Estimated by a model fitted to DFT

Formula  Symmetry  System  Functional  Result
rutile SnO₂  -  aluminum-on-tin substitution next to a carbon-on-oxygen substitution  estimated HSE06  association energy (EF = Ev + Eg/2, energy released on pairing) 3.21 eV
zinc-blende GaSb  -  rhenium-on-gallium substitution next to a sulfur-on-antimony substitution  ML-predicted HSE06  association energy ((Re_{Ga}-S_{Sb})⁻ from Re_{Ga}⁻ + S_{Sb}⁺ + e⁻, energy released on pairing) 0.75 eV
diamond cubic Si  -  substitutional aluminum next to substitutional bismuth  surrogate HSE06  association energy (neutral defects, energy released on pairing) 1.78 eV
zircon (ZrSiO₄)  -  boron-on-silicon substitution next to a hafnium-on-zirconium substitution  ML-estimated HSE06  association energy (neutral defects, energy released on pairing) 0.09 eV
Si₂N₂O  Cmc2₁, orthorhombic  hafnium-on-silicon substitution next to a phosphorus-on-silicon substitution  ML-predicted HSE06  association energy ((Hf_{Si}-P_{Si})³⁻ from Hf_{Si}²⁻ + P_{Si}⁻, energy released on pairing) 0.92 eV
CuAu-I ordered InGaAs2  P-4m2  Li on In's site next to Zr on In's site, an ordered alloy  ML-HSE06  association energy (neutral defects, energy released on pairing) 1 eV
2H-AlN  -  manganese-on-aluminum substitution next to an oxygen-on-nitrogen substitution  ML-predicted HSE06  association energy ((Mn_{Al}-O_{N})⁺ from Mn_{Al}⁰ + O_{N}⁺, energy released on pairing) 0.35 eV
zinc-blende GaAs  F-43m  Fe on Ga's site next to Te on As's site  ML-predicted HSE06  association energy (neutral defects, energy released on pairing) 1.44 eV
4H-SiC  P6₃mc, hexagonal  phosphorus-on-silicon substitution next to a chlorine interstitial defect  ML-predicted HSE06  association energy ((P_{Si}-Clᵢ)⁰ from P_{Si}⁺ + Clᵢ⁻, energy released on pairing) 0.67 eV
wurtzite ZnO  -  zinc vacancy defect next to a vanadium interstitial defect  surrogate HSE06  association energy ((Vac_{Zn}-vanadiumᵢ)⁺ from Vac_{Zn}²⁻ + vanadiumᵢ³⁺, energy released on pairing) 5.04 eV
monoclinic HfO₂  -  phosphorus-on-hafnium substitution next to a copper interstitial defect  surrogate HSE06  association energy ((P_{Hf}-Cuᵢ)²⁻ from P_{Hf}⁻ + Cuᵢ⁻, energy released on pairing) 2.1 eV
bixbyite Y₂O₃  -  hydrogen interstitial defect next to a lithium interstitial defect  surrogate HSE06  association energy (neutral defects, energy released on pairing) 4.02 eV
monoclinic ZrO₂  P2₁/c, monoclinic  germanium-on-zirconium substitution next to antisite oxygen on the zirconium sublattice  ML-HSE06  association energy (neutral defects, energy released on pairing) 0.62 eV
2H-WS₂  -  silicon-on-tungsten substitution next to a tantalum-on-tungsten substitution  estimated HSE06  association energy (neutral defects, energy released on pairing) -0.01 eV
zinc-blende CdTe  -  manganese-on-cadmium substitution next to a zinc-on-cadmium substitution  ML-predicted HSE06  association energy ((Mn_{Cd}-Zn_{Cd})⁻ from Mn_{Cd}⁻ + Zn_{Cd}⁰, energy released on pairing) 0.01 eV
α-Al₂O₃  R3̄c, rhombohedral  beryllium-on-aluminum substitution next to a cobalt interstitial defect  ML-estimated HSE06  association energy ((Be_{Al}-Coᵢ)²⁺ from Be_{Al}⁰ + Coᵢ²⁺, energy released on pairing) 1.98 eV
wurtzite GaN  -  chlorine-on-nitrogen substitution next to a nitrogen vacancy defect  surrogate HSE06  association energy ((Cl_{N}-Vac_{N})²⁺ from Cl_{N}²⁺ + Vac_{N}⁰, energy released on pairing) 0.54 eV
cubic InP  F4̄3m, cubic  gallium-on-phosphorus substitution next to an indium vacancy defect  estimated HSE06  association energy (n-type limit, EF = Ec, energy released on pairing) 0.59 eV
rhombohedral LaAlO₃  -  tantalum-on-aluminum substitution next to an oxygen vacancy defect  surrogate HSE06  association energy (EF = Ev + Eg/2, energy released on pairing) -0.56 eV
InGaZnO₄  P2/m, monoclinic  tantalum-on-zinc substitution next to a tungsten-on-zinc substitution, an ordered alloy  estimated HSE06  association energy ((Ta_{Zn}-W_{Zn})³⁺ from Ta_{Zn}²⁺ + W_{Zn}⁺, energy released on pairing) -0.26 eV
bixbyite In₂O₃  -  molybdenum-on-indium substitution next to a phosphorus-on-indium substitution  ML-estimated HSE06  association energy ((Mo_{In}-P_{In})⁵⁺ from Mo_{In}³⁺ + P_{In}²⁺, energy released on pairing) -1.03 eV
beta-Ga₂O₃  -  scandium-on-gallium substitution next to an iron interstitial defect  ML-HSE06  association energy (EF = Ev + Eg/2, energy released on pairing) 0.04 eV
2H-WSe₂  P6₃/mmc, hexagonal  chlorine interstitial defect next to a sodium interstitial defect  ML-predicted HSE06  association energy (neutral defects, energy released on pairing) 0.69 eV
HfSiO₄  I4₁/amd, tetragonal  boron-on-hafnium substitution next to a barium-on-hafnium substitution  estimated HSE06  association energy ((B_{Hf}-Ba_{Hf})³⁻ from B_{Hf}⁻ + Ba_{Hf}²⁻, energy released on pairing) 0.43 eV
zinc-blende Si₀.₅Ge₀.₅  -  arsenic-on-silicon substitution next to a bismuth-on-germanium substitution, an ordered alloy  ML-estimated HSE06  association energy ((As_{Si}-Bi_{Ge})⁰ from As_{Si}⁺ + Bi_{Ge}⁺ + 2 e⁻, energy released on pairing) 0.37 eV
wurtzite BeO  P63mc  Ba on Be's site next to interstitial H  ML-estimated HSE06  association energy ((Ba_{Be}-Hᵢ)⁺ from Ba_{Be}⁰ + Hᵢ⁺, energy released on pairing) 0.91 eV
α-quartz SiO₂  P3₂21, trigonal  lithium-on-silicon substitution next to a nitrogen-on-oxygen substitution  surrogate HSE06  association energy (EF = Ev + Eg/2, energy released on pairing) 2.08 eV
diamond-cubic Ge  Fd3̄m, cubic  substitutional magnesium next to substitutional zinc  ML-estimated HSE06  association energy (neutral defects, energy released on pairing) -0.1 eV
BN  F-43m  In on B's site next to Sr on B's site  ML-estimated HSE06  association energy (p-type limit, EF = Ev, energy released on pairing) 0.62 eV
romarchite (SnO)  -  phosphorus-on-oxygen substitution next to a silicon-on-oxygen substitution  ML-estimated HSE06  association energy ((P_{O}-Si_{O})³⁺ from P_{O}⁻ + Si_{O}⁴⁺, energy released on pairing) 1.87 eV
A-La₂O₃  -  cadmium-on-lanthanum substitution next to a copper-on-lanthanum substitution  estimated HSE06  association energy ((Cd_{La}-Cu_{La})⁰ from Cd_{La}⁰ + Cu_{La}⁰, energy released on pairing) 0.73 eV
antiferrodistortive SrTiO₃  -  indium-on-strontium substitution next to a beryllium interstitial defect  ML-estimated HSE06  association energy (n-type limit, EF = Ec, energy released on pairing) 0.22 eV